Machine-learning estimates, not calculations

crystal	case	functional	binding energy associated with Ta_Hf(-1) + Cr_i(-1) → Ta_Hf–Cr_i(-2) [eV]
polar orthorhombic HfO2	Ta on Hf's site next to interstitial Cr	ML-predicted HSE06	0.9